{"formula": "amorphous hafnium silicate covered by Mo₃Al, with 2 interfacial O atoms per nm²", "xc": "ML-DFT-r2SCAN", "remark": "a learned potential made the glass; this method failed a lab check", "effective metal work function [eV]": 4.32}
{"formula": "Pt₃Rh₂", "sg": "P2₁/m", "xc": "ML-DFT-r2SCAN", "B_0 [GPa]": 267}
{"formula": "niobium(110) on calcium tungstate (112)", "xc": "ML-r²SCAN+rVV10 with HSE06 band edges", "φ_Bn [eV]": 1.05}
{"formula": "interface of AlGaP (Al fraction 0.6875) with InGaP (In fraction 0.3125) grown on GaAs(001)", "xc": "ML-HSE06+SOC", "remark": "this method failed a lab check", "conduction-band edge of the second layer above that of the first layer [eV]": 0.41}
{"formula": "Mg24InAl15N32", "sg": "P1", "case": "(100) surface, from the bulk band edges", "xc": "ML-DFT-r2SCAN", "ionisation energy [eV]": 4.49}
{"formula": "TaNi2Ir", "sg": "Cmcm", "case": "(001) surface", "xc": "ML-DFT-r2SCAN", "surface energy [J m-2]": 2.56}
{"formula": "molybdenum disilicide (110)/monolayer bismuth selenide junction", "xc": "ML-r²SCAN+rVV10 with HSE06 band edges", "remark": "this method failed a lab check", "φ_Bn [eV]": -0.78}
{"formula": "Cs₂PaI₂Cl₄", "sg": "I4/mmm", "xc": "ML-DFT-r2SCAN", "r2SCAN high-frequency relative permittivity": 3.18}
{"formula": "CdCr₃S₄", "sg": "Pmn2₁", "case": "(1 2 0) face, from the bulk band edges", "xc": "ML-DFT-r2SCAN", "ionisation energy [eV]": 4.91}
{"formula": "Ge₂TeSe", "sg": "Pm", "case": "Ti atom occupying a Ge lattice site (TiGe), in the growth that favours it most", "xc": "ML-r²SCAN+rVV10 with HSE06 band edges", "remark": "further charges may be stable", "formation energy with the Fermi level at midgap [eV]": 1.20}
{"formula": "La₆Al₂Ga₃Co₄Ni", "sg": "C2/m", "xc": "ML-DFT-r2SCAN", "E_form [eV/atom]": -0.36}
{"formula": "Nb4IrP", "sg": "P4/mcc", "xc": "ML-DFT-r2SCAN", "B_0 [GPa]": 222}
{"formula": "CaIn₂P₂", "sg": "P6₃/mmc", "case": "S atom occupying a P lattice site (SP), in the growth that favours it most", "xc": "ML-r²SCAN with HSE06 band edges", "remark": "further charges may be stable", "formation energy with the Fermi level at midgap [eV]": 1.55}
{"formula": "ThTi2Fe9", "sg": "R-3m", "xc": "ML-DFT-r2SCAN", "estimated band gap [eV]": 0.00}
{"formula": "MgSc₂In₂Ga₇Ni", "sg": "P3̄m1", "xc": "ML-DFT-r2SCAN", "E_form [eV/atom]": -0.33}
{"formula": "Ni(Br₂H₅)₂(SO₄)₂", "sg": "P1̄", "case": "(1 1 0) face", "xc": "ML-r²SCAN+rVV10", "surface energy [J m-2]": 0.22}
{"formula": "euclase (BeAlSiO₄(OH))", "case": "at 300 K", "xc": "ML-DFT-r2SCAN", "phonon thermal conductivity of the isotopically pure crystal [W/m-K]": 20.0}
{"formula": "interface of Cd₀.₃₁₂₅Mg₀.₆₈₇₅S₀.₁₈₇₅Te₀.₈₁₂₅ with Hg₀.₃₇₅Mg₀.₆₂₅S₀.₄₃₇₅Te₀.₅₆₂₅ grown on Cd₀.₃₁₂₅Mg₀.₆₈₇₅S₀.₁₈₇₅Te₀.₈₁₂₅(001)", "xc": "ML-HSE06+SOC", "remark": "this method failed a lab check", "conduction-band edge of the second layer above that of the first layer [eV]": -0.72}
{"formula": "cadmium(101̄0)/monolayer MoSSe (S side down) junction", "xc": "ML-r²SCAN+rVV10 with HSE06 band edges", "remark": "this method failed a lab check", "φ_Bn [eV]": 0.27}
{"formula": "HfZrTi₂N₄", "sg": "P2/m", "xc": "ML-DFT-r2SCAN", "B_0 [GPa]": 277}
{"formula": "interface of La₀.₅Y₀.₅GaO₃ with sodium antimonate grown on PrScO₃(001)", "xc": "an ML model of a dielectric-dependent hybrid+SOC", "remark": "this method failed a lab check", "conduction-band edge of the second layer above that of the first layer [eV]": -3.21}
{"formula": "amorphous Ge58Hf34Pd8 oxynitride with 54% N", "xc": "ML-r²SCAN+rVV10", "remark": "a learned potential made the glass", "formation energy [eV/atom]": -1.53}
{"formula": "monolayer WSi2N4 on Sn(100)", "xc": "ML-r²SCAN+rVV10 with HSE06 band edges", "remark": "this method failed a lab check", "φ_Bn [eV]": 1.08}
{"formula": "LaTaC₂", "sg": "R3̄m", "case": "(101̄4) face", "xc": "ML-BEEF-vdW, on RPBE's structures", "BEEF-vdW hydrogen adsorption energy E_ads [eV]": -0.72}